Approximate values from a learned model (not calculations)

formula, method, remark, result
junction between Sr0.5Pb0.5Sn0.5Ti0.5O3 and La0.5Y0.5Sc0.5Lu0.5O3 on KTaO3(001), an ML model of a dielectric-dependent hybrid + spin-orbit coupling, this method failed a lab check, conduction band step from Sr0.5Pb0.5Sn0.5Ti0.5O3 to La0.5Y0.5Sc0.5Lu0.5O3 2.4 eV
NaTaO3/PbTi0.75Ge0.25O3 on SrTiO3(001), an ML model of a dielectric-dependent hybrid + spin-orbit coupling, this method failed a lab check, conduction band step from NaTaO3 to PbTi0.75Ge0.25O3 -0.5 eV
junction between Pb0.5Sr0.5ZrO3 and LiSbO3 on PbGeO3(001), an ML model of a dielectric-dependent hybrid + spin-orbit coupling, this method failed a lab check, conduction band step from Sr0.5Pb0.5ZrO3 to LiSbO3 -1.6 eV
junction between Ag0.5K0.5SbO3 and LaLu0.75Al0.25O3 on SrZr0.5Hf0.5O3(001), an ML model of a dielectric-dependent hybrid + spin-orbit coupling, this method failed a lab check, conduction band step from K0.5Ag0.5SbO3 to LaAl0.25Lu0.75O3 3.9 eV
junction between β-AlGa0.75In0.25O3 and β-Ga2O3 on β-In0.25Ga1.75O3(010), an ML model of a dielectric-dependent hybrid + spin-orbit coupling, this method failed a lab check, conduction band step from β-AlIn0.25Ga0.75O3 to β-Ga2O3 -0.6 eV
NaNbO3/Ba0.5Ca0.5Sn0.75Ge0.25O3 on SrTiO3(001), an ML model of a dielectric-dependent hybrid + spin-orbit coupling, this method failed a lab check, conduction band step from NaNbO3 to Ba0.5Ca0.5Sn0.75Ge0.25O3 0.2 eV
junction between KNbO3 and SrHfO3 on NdScO3(001), an ML model of a dielectric-dependent hybrid + spin-orbit coupling, this method failed a lab check, conduction band step from KNbO3 to SrHfO3 3.0 eV
junction between Bi0.5La0.5ScO3 and Pb0.5Sr0.5HfO3 on KTaO3(001), an ML model of a dielectric-dependent hybrid + spin-orbit coupling, this method failed a lab check, conduction band step from La0.5Bi0.5ScO3 to Sr0.5Pb0.5HfO3 -0.1 eV
Y0.5Bi0.5LuO3/BiLuO3 on PbTiO3(001), an ML model of a dielectric-dependent hybrid + spin-orbit coupling, this method failed a lab check, conduction band step from Y0.5Bi0.5LuO3 to BiLuO3 -0.6 eV
junction between PbHfO3 and AgNbO3 on PbSnO3(001), an ML model of a dielectric-dependent hybrid + spin-orbit coupling, this method failed a lab check, conduction band step from PbHfO3 to AgNbO3 -1.2 eV
junction between KNb0.25Ta0.75O3 and SrSn0.5Hf0.5O3 on La0.5Bi0.5ScO3(001), an ML model of a dielectric-dependent hybrid + spin-orbit coupling, this method failed a lab check, conduction band step from KTa0.75Nb0.25O3 to SrHf0.5Sn0.5O3 2.9 eV
junction between KNb0.75Ta0.25O3 and Pb0.5Ba0.5TiO3 on SrHf0.25Ti0.75O3(001), an ML model of a dielectric-dependent hybrid + spin-orbit coupling, this method failed a lab check, conduction band step from KTa0.25Nb0.75O3 to Ba0.5Pb0.5TiO3 0.4 eV
junction between β-Ga1.25Al0.75O3 and β-In0.25Al0.75GaO3 on β-In0.25Ga1.75O3(010), an ML model of a dielectric-dependent hybrid + spin-orbit coupling, this method failed a lab check, conduction band step from β-Al0.75Ga1.25O3 to β-Al0.75In0.25GaO3 -0.2 eV
junction between β-Ga1.5In0.5O3 and β-Ga1.75Al0.25O3 on β-Ga2O3(001), an ML model of a dielectric-dependent hybrid + spin-orbit coupling, this method failed a lab check, conduction band step from β-In0.5Ga1.5O3 to β-Al0.25Ga1.75O3 0.5 eV
junction between Ca0.5Sr0.5SnO3 and AgTaO3 on SrZr0.75Sn0.25O3(001), an ML model of a dielectric-dependent hybrid + spin-orbit coupling, this method failed a lab check, conduction band step from Sr0.5Ca0.5SnO3 to AgTaO3 0.1 eV
junction between KSb0.25Ta0.75O3 and BaTiO3 on NaNbO3(001), an ML model of a dielectric-dependent hybrid + spin-orbit coupling, this method failed a lab check, conduction band step from KTa0.75Sb0.25O3 to BaTiO3 -0.3 eV
β-In0.25Ga1.75O3/β-Al0.25In0.25Ga1.5O3 on β-AlGaO3(001), an ML model of a dielectric-dependent hybrid + spin-orbit coupling, this method failed a lab check, conduction band step from β-In0.25Ga1.75O3 to β-Al0.25In0.25Ga1.5O3 0.2 eV
junction between β-AlGaO3 and β-Ga2O3 on β-Al0.25Ga1.75O3(−201), an ML model of a dielectric-dependent hybrid + spin-orbit coupling, this method failed a lab check, conduction band step from β-AlGaO3 to β-Ga2O3 -0.9 eV
NaSbO3/LaAl0.25Y0.75O3 on KNbO3(001), an ML model of a dielectric-dependent hybrid + spin-orbit coupling, this method failed a lab check, conduction band step from NaSbO3 to LaAl0.25Y0.75O3 3.9 eV
junction between KNbO3 and Sr0.5Ba0.5HfO3 on KNbO3(001), an ML model of a dielectric-dependent hybrid + spin-orbit coupling, this method failed a lab check, conduction band step from KNbO3 to Ba0.5Sr0.5HfO3 2.7 eV
Ba0.5Sr0.5Sn0.25Ge0.75O3/KTa0.5Nb0.5O3 on Ba0.5Sr0.5Sn0.25Ti0.75O3(001), an ML model of a dielectric-dependent hybrid + spin-orbit coupling, this method failed a lab check, conduction band step from Ba0.5Sr0.5Sn0.25Ge0.75O3 to KTa0.5Nb0.5O3 1.1 eV
Ca0.5Pb0.5TiO3/KTaO3 on SrZr0.75Ge0.25O3(001), an ML model of a dielectric-dependent hybrid + spin-orbit coupling, this method failed a lab check, conduction band step from Ca0.5Pb0.5TiO3 to KTaO3 0.2 eV
junction between β-Ga1.5In0.5O3 and β-Ga1.75Al0.25O3 on β-Ga2O3(−201), an ML model of a dielectric-dependent hybrid + spin-orbit coupling, this method failed a lab check, conduction band step from β-In0.5Ga1.5O3 to β-Al0.25Ga1.75O3 0.3 eV
junction between β-Al0.75In0.5Ga0.75O3 and β-Ga1.25Al0.75O3 on β-Al0.75Ga1.25O3(010), an ML model of a dielectric-dependent hybrid + spin-orbit coupling, this method failed a lab check, conduction band step from β-Al0.75In0.5Ga0.75O3 to β-Al0.75Ga1.25O3 0.9 eV
junction between BaTi0.5Zr0.5O3 and CaSn0.25Zr0.75O3 on PbSn0.5Ti0.5O3(001), an ML model of a dielectric-dependent hybrid + spin-orbit coupling, this method failed a lab check, conduction band step from BaZr0.5Ti0.5O3 to CaZr0.75Sn0.25O3 1.8 eV
junction between NaTaO3 and PbSnO3 on BaTiO3(001), an ML model of a dielectric-dependent hybrid + spin-orbit coupling, this method failed a lab check, conduction band step from NaTaO3 to PbSnO3 -0.3 eV
junction between CaSnO3 and Ag0.5K0.5TaO3 on BiScO3(001), an ML model of a dielectric-dependent hybrid + spin-orbit coupling, this method failed a lab check, conduction band step from CaSnO3 to K0.5Ag0.5TaO3 -0.3 eV
β-Al0.25In0.5Ga1.25O3/β-In0.25Ga1.75O3 on β-Al0.25Ga1.75O3(001), an ML model of a dielectric-dependent hybrid + spin-orbit coupling, this method failed a lab check, conduction band step from β-Al0.25In0.5Ga1.25O3 to β-In0.25Ga1.75O3 0.0 eV
junction between PbSnO3 and BiLu0.75Sc0.25O3 on LaScO3(001), an ML model of a dielectric-dependent hybrid + spin-orbit coupling, this method failed a lab check, conduction band step from PbSnO3 to BiSc0.25Lu0.75O3 1.0 eV
KNbO3/AgNbO3 on LaScO3(001), an ML model of a dielectric-dependent hybrid + spin-orbit coupling, this method failed a lab check, conduction band step from KNbO3 to AgNbO3 0.0 eV
β-In0.5Ga1.5O3/β-Al0.25In0.25Ga1.5O3 on β-Ga2O3(−201), an ML model of a dielectric-dependent hybrid + spin-orbit coupling, this method failed a lab check, conduction band step from β-In0.5Ga1.5O3 to β-Al0.25In0.25Ga1.5O3 0.3 eV
β-AlIn0.5Ga0.5O3/β-Al0.75Ga1.25O3 on β-Ga2O3(010), an ML model of a dielectric-dependent hybrid + spin-orbit coupling, this method failed a lab check, conduction band step from β-AlIn0.5Ga0.5O3 to β-Al0.75Ga1.25O3 0.7 eV